ML estimates for materials that may not exist (not first-principles results)

Task: estimate the ML-r²SCAN+rVV10 shifted to the HSE06 gap result for F6H12O (Pc).
Answer: direct absorption edge (α = 1 μm⁻¹) 9.7 eV

Q: What does ML-r²SCAN shifted to the HSE06 gap give for Ba5Co3F19 (I4/m)?
A: The direct absorption edge (α = 1 μm⁻¹) is 4.3 eV.